Estimates, from a fitted model

# ML-estimated total thermal conductivity [W/(cm K)]; ML-estimated mean atomic volume [Å³/atom]; ML-estimated isotropic shear modulus [GPa]; ML-estimated Debye temperature [K]; ML-estimated point of fusion [K]
Al0.4In0.6As | 0.059 25.5 33.5 283 1310
CoLuS | 0.050 16.30 63 311 1776
Ti3Ni3Sb4 | 0.046 17.22 66 362 1526
CaNiSb | 0.22 21.8 35.1 282 1397
Cd0.5Be0.5SiP2 | 0.16 18.71 53 467 1592
tetragonal LaSnSeO (P4/nmm) | 0.078 23.1 27.0 227 1502
CdBi2Se4 (Fd-3m) | 0.0079 28.2 16.8 167 1076
Sc3Ag3I4 | 0.042 27.0 15.2 168 1204
Mg2Ge0.7C0.3 | 0.044 19.22 56 539 1404
Sb3Ru | 0.047 23.6 58 269 1266
CaNd2O4 | 0.022 15.04 59 401 2295
MgAs2Sn | 0.056 27.1 23.6 265 1051
Na2Hg(GeSe3)2 | 0.0063 26.9 10.6 162 779
Gd3TaO7 | 0.012 13.66 79 413 2427
NiS0.03O0.97 (P63mc) | 0.17 9.27 88 584 2087
RhSbS4 | 0.057 20.2 28.5 265 1022
Cs3Ca3AlSb4 | 0.008 38.5 10.7 153 1236
Sm1.9Cr0.1Zr2O7 | 0.019 13.40 87 513 2453
Be0.77Ba0.23Te | 0.033 26.1 27.6 248 1576
C0.6N0.4 | 0.33 11.45 19.7 447 573
Cs2InGaTe4 | 0.0063 40.3 8.5 125 1013
V4GeSe4O4 | 0.023 15.60 42.2 330 1508
YZn2Bi2 (P-3m1) | 0.023 26.7 23.1 189 1078
CsAg2As3Se6 | 0.0044 27.4 10.1 150 736